However they are worded, all statements below give machine-learned estimates of the named method's results, not calculations or measurements. Some random noise has been added.

We report the surrogate DFT (r2SCAN) solute segregation energy (energy with the dopant at its preferred interface site less that with it in the semiconductor) for the Zn_Ge substitutional defect placed at the Y-on-Ge (001) interface (remark: an idealized interface) as -1.53 eV.
In this work, the dopant segregation energy (best interface site relative to the semiconductor interior, negative if the interface is preferred) for an interstitial sulfur atom at the junction of W and Ge (110) (remark: an idealized interface) at the surrogate DFT (r2SCAN) level is -4.1 eV.
In this work, the segregation energy (negative when the best interface site is more stable than a site inside the semiconductor) for the ruthenium interstitial at the HfRh (relaxed from COD 1522742)/Si (001) interface (remark: an idealized interface) at the surrogate DFT (r2SCAN) level is -3.11 eV.
In the case of zinc occupying one Si site located at the Si (111)/Fe3Si (D03) boundary (remark: an idealized interface), the energy of segregation (dopant at the optimal interface site minus dopant in the semiconductor) from surrogate DFT (r2SCAN) is -1.4 eV.
Method: surrogate DFT (r2SCAN); property: bulk-to-interface segregation energy; structure: the LaNi3/Si (111) interface with a substitutional magnesium atom (remark: an idealized interface); value: about -3.5 eV.
Result for interstitial niobium at the interface of Si (001) with an overlayer of a-Zr0.9Al0.1O1.95 (remark: an idealized interface; a learned potential made the glass), surrogate DFT (r2SCAN) level, dopant segregation energy (best interface site relative to the semiconductor interior, negative if the interface is preferred): 0.0 eV.
This section concerns the La5Si3/SiGe (001) heterointerface hosting aluminum on the Si sublattice (remark: an idealized interface), whose interface segregation energy (lowest-energy interface site minus semiconductor bulk site) in surrogate DFT (r2SCAN) is -0.97 eV.
The surrogate DFT (r2SCAN) result for the bulk-to-interface transfer energy (dopant energy at the best interface site minus that in the semiconductor) of a single niobium interstitial at the interface of SiGe (110) with an overlayer of C49-TiSi2 (remark: an idealized interface) is -2.99 eV.
At the surrogate DFT (r2SCAN) level, the bulk-to-interface transfer energy (dopant energy at the best interface site minus that in the semiconductor) for interstitial cobalt sitting between the Mo3Si film and the SiGe (110) surface (remark: an idealized interface) is about -2.8 eV.
Surrogate DFT (r2SCAN) puts the segregation energy (negative when the best interface site is more stable than a site inside the semiconductor) for a single nitrogen atom replacing Si at the buried interface of La3In-covered Si (001) (remark: an idealized interface) at -3.8 eV.
Surrogate DFT (r2SCAN) | an interface between ScPd2Ga and Si (001) containing tellurium at a site normally held by Si (remark: an idealized interface) | best-site segregation energy (interface minus semiconductor interior) | -1.8 eV
This section concerns a single indium atom replacing Ge in the interfacial region of a-Al0.8Y0.2O1.5/Ge (001) (remark: an idealized interface; a learned potential made the glass), whose segregation energy (energy change on moving the dopant from inside the semiconductor to its most stable interface site) in surrogate DFT (r2SCAN) is -0.9 eV.
